In place of calculations or measurements, all entries below give a machine-learned model's estimate of what the named method would yield. Some random noise has been added.

As for an interface holding 1.4e15 O atoms per square centimetre between Ni(111) and fluorite-type BaF2(111) (remark: not checked against measurements), the separation energy per unit area (after relaxation, impurity kept on the side that minimizes the energy) with ML-r²SCAN comes out at 0.6 J m-2.
For the relaxed work of separation for Cu(001) deposited over 6.5e14 atoms/cm² of S on α-MoB-type MoB(112) (remark: this method has passed no lab check, and failed one on pairs that react), the ML-r2SCAN+rVV10 value is about 1.1 J m-2.
In this work, the relaxed film-substrate work of separation for Ta-terminated 211 MAX-type Ta2AlC(0001) coated with Ag(001), with 4.1e14 Mn atoms per square centimetre at the boundary (remark: this method has passed no lab check, and failed one on pairs that react) at the ML-r2SCAN+rVV10 level is 2.90 J m-2.
Estimated work of adhesion (energy per area to part the interface into relaxed surfaces, leaving the impurity where the energy is lower) for the Cu(111)/Sr-terminated cubic perovskite-type SrMoO3(001) interface after the addition of 3.8 C atoms per square nanometre (remark: not checked against measurements) (ML-r²SCAN): 1.32 J m-2.
ML-r²SCAN | the interface between Cu(111) and Nb-terminated aluminium diboride-type NbB2(0001) containing 0.69 ML of H (remark: not checked against measurements) | relaxed separation work | 2.03 J m-2
For the interface between Ag(001) and tugarinovite-type WO2(111) containing an amount of B equivalent to 0.69 ML (remark: this method has passed no lab check, and failed one on pairs that react), we find the ML-r2SCAN+rVV10 work of separation to be 1.4 J m-2.
If ML-r2SCAN+rVV10 is used for an interface holding Cl at an areal density of 9.1 nm^-2 between Bi(0001) and wurtzite-type GaN(10-10) (remark: this method failed its lab check), the resulting relaxed work of adhesion is 0.8 J m-2.
For the Sb(0001)/K2NiF4-type Sr2TiO4(001) interface with an amount of C equivalent to 3/4 ML (remark: this method failed a lab check: a work of adhesion's change between two substrates), ML-r2SCAN+rVV10 gives the work of separation as 0.48 J m-2.
Within the ML-r2SCAN+rVV10 approximation, the interfacial work of separation (both surfaces relaxed, impurity retained by the one that binds it more strongly) for Co(0001) in contact with CrB-type VB(111) across an interface containing 5.7e14 atoms/cm² of H (remark: this method has passed no lab check, and failed one on pairs that react) takes the value 3.82 J m-2.
According to ML-r²SCAN, the relaxed work of adhesion for Cu(001)/Ta-terminated aluminium diboride-type TaB2(0001) with 13.6 atoms of Al per square nanometre between film and substrate (remark: not checked against measurements) equals 3.0 J m-2.
Question: For a film of W(110) on rock salt-type TiC(110) with H at a dose of 1.4e15 cm^-2 at the interface (remark: not checked against measurements), what is the impurity-modified work of separation in ML-r²SCAN? Answer: about 2.6 J m-2.
The predicted work of separation (relaxed, with the impurity staying on whichever surface gives the lower energy) for a layer of Pt(001) on a substrate of rutile-type RuO2(100) with F impurities at 1.1e15 cm⁻² sandwiched between them (remark: not checked against measurements), using ML-r²SCAN, is 1.5 J m-2.
